# Output of a DFT surrogate for real and hypothetical materials (not calculations)

Q: What does ML-r2SCAN give for the (3-2-12) surface of Ba7Pd(GaO3)6 (R-3)?
A: The surface energy is 0.98 J/m².

Task: estimate the ML-r2SCAN+rVV10 result for the (10-1) triclinic CaCuInTe3 surface (No. 1).
Answer: surface energy 0.41 J/m²

Q: What does ML-r2SCAN give for the (010) orthorhombic Al2Zn2Bi2S3N2O14 surface (No. 26)?
A: The surface energy is 0.69 J/m².

Task: estimate the ML-r2SCAN result for the (20-21) hexagonal Zr2Cr3Si surface (No. 194).
Answer: surface energy 2.05 J/m²

Task: estimate the ML-r2SCAN+rVV10 result for the (001) triclinic C10H8FNO4 surface (No. 2).
Answer: surface energy 0.13 J/m²

Q: What does ML-r2SCAN give for the (101) monoclinic PtCu3Zn surface (No. 12)?
A: The surface energy is 1.52 J/m².

Task: estimate the ML-r2SCAN result for the (2-1-14) colquiriite-type LiCaFeF6 surface.
Answer: surface energy 0.60 J/m²

Q: What does ML-r2SCAN give for the (10-11) surface of Nb4VZn4Ga20Mo3 (P3m1)?
A: The surface energy is 1.31 J/m².

Q: What does ML-r2SCAN give for the (001) surface of Li3Ta4Si2 (P-1)?
A: The surface energy is 0.77 J/m².

Q: What does ML-r2SCAN+D4 give for the (010) orthorhombic ScSe5 surface (No. 63)?
A: The surface energy is 0.11 J/m².

Task: estimate the ML-r2SCAN result for the (110) cubic Al27BiP26 surface (No. 216).
Answer: surface energy 0.97 J/m²

Q: What does ML-r2SCAN+rVV10 give for the (101) tetragonal ordered LaMg0.75Zn0.25InTe4 surface (No. 137)?
A: The surface energy is 0.53 J/m².

Q: What does ML-r2SCAN give for the (001) orthorhombic Hf2VN4 surface (No. 63)?
A: The surface energy is 1.56 J/m².

Q: What does ML-r2SCAN give for the (0001) trigonal Ba8Nb7O24 surface (No. 156)?
A: The surface energy is 0.42 J/m².

Task: estimate the ML-r2SCAN result for the (130) orthorhombic Mo3As2Sn4 surface (No. 71).
Answer: surface energy 1.04 J/m²

Task: estimate the ML-r2SCAN result for the (110) surface of Ag2PuSnTe4 (I-42m).
Answer: surface energy 0.26 J/m²

Q: What does ML-r2SCAN+rVV10 give for the (101) tetragonal SrHgTe2 surface (No. 122)?
A: The surface energy is 0.33 J/m².

Q: What does ML-r2SCAN give for the (001) surface of SrAu (Pnma)?
A: The surface energy is 0.60 J/m².

Task: estimate the ML-r2SCAN+rVV10 result for the (11-1) monoclinic TlCeP2S6 surface (No. 14).
Answer: surface energy 0.35 J/m²

Q: What does ML-r2SCAN+rVV10 give for the (110) surface of In (Cmce)?
A: The surface energy is 0.59 J/m².

Q: What does ML-r2SCAN give for the (01-12) rhombohedral LuMo(AsO4)3 surface (No. 148)?
A: The surface energy is 0.61 J/m².

Q: What does ML-r2SCAN give for the (100) monoclinic K3FeSe3 surface (No. 14)?
A: The surface energy is 0.20 J/m².

Q: What does ML-r2SCAN+rVV10 give for the (100) cubic Zn26SnS27 surface (No. 216)?
A: The surface energy is 0.78 J/m².

Task: estimate the ML-r2SCAN+rVV10 result for the (10-1) monoclinic Rb2MoO4 surface.
Answer: surface energy 0.33 J/m²

Task: estimate the ML-r2SCAN result for the (10-12) surface of FeCu3Ga2 (P63/mmc).
Answer: surface energy 1.39 J/m²

Task: estimate the ML-r2SCAN+rVV10 result for the (120) orthorhombic TeOF2 surface (No. 29).
Answer: surface energy 0.34 J/m²

Q: What does ML-r2SCAN give for the (0001) trigonal NiTcAsO7 surface (No. 147)?
A: The surface energy is 0.18 J/m².

Q: What does ML-r2SCAN+rVV10 give for the (100) surface of Fe3Al2Ge (C2/m)?
A: The surface energy is 1.73 J/m².

Q: What does ML-r2SCAN give for the (101) tetragonal RaCu2S2 surface (No. 139)?
A: The surface energy is 0.50 J/m².

Q: What does ML-PBEsol give for the (010) monoclinic Ru5Ir7 surface (No. 8)?
A: The surface energy is 3.24 J/m².

Q: What does ML-PBEsol give for the (100) surface of MgSiN2 (Pna21)?
A: The surface energy is 2.13 J/m².

Q: What does ML-r2SCAN give for the (01-18) rhombohedral Mg5Si surface (No. 166)?
A: The surface energy is 0.67 J/m².